Values estimated by a neural network for materials that may not exist (not simulated directly)

When Zr3Te5 [R-3m] is calculated with ML-r2SCAN+rVV10, the volume per atom is 29.5 Å3/atom. When a tetragonal SrTiN2(001)/rhombohedral Rb2O(0001) stack is calculated with ML-r2SCAN+rVV10 with HSE06 band edges, the CBO (SrTiN2 relative to Rb2O) is -0.74 eV. When CeZr3C2Ir2 [#166] is calculated with ML-DFT-r2SCAN, the unsigned degree of spin polarisation at EF is 2.6 %. We ran ML-DFT-r2SCAN on PdMn3 [P2/c] and found that its calculated density is 7.61 g/cc. When cubic Pd(100) on trigonal BaMg2As2(0001) is calculated with ML-r2SCAN+rVV10, the interfacial dipole shift is 1.93 eV. When CdGa4N4S [#160] is calculated with ML-DFT-r2SCAN, the largest gap in the vibrational density of states (VDOS) is 85 cm-1. When MgSnPAs [#24] is calculated with ML-r2SCAN+rVV10, the constant-volume specific heat (Cv, 298 K) is 0.366 J/g·K. We ran ML-r2SCAN+rVV10 on C12H11BrO [Cc] and found that its single-crystal elastic constant C11 is 15 GPa. When bismuth magnesium sodium oxide (BiMg2NaO6) [#146] is calculated with ML-DFT-r2SCAN, the maximum e33 over all directions is 0.46 C/m². When F-43m YNiBi(110) on F-43m AlP(110) is calculated with ML-r2SCAN+rVV10 with HSE06 band edges, the CBO (YNiBi relative to AlP) is -0.47 eV. When strontium aluminum nitride (Sr3Al2N4) [#14] is calculated with ML-DFT-r2SCAN, the combined IR intensity of all vibrational modes is 8939 km/mol. We ran ML-r2SCAN+rVV10 on hexagonal Y5Si3(0001) on cubic Au(111), fit 2 and found that its shortest interatomic distance across the interface is 2.54 angstrom.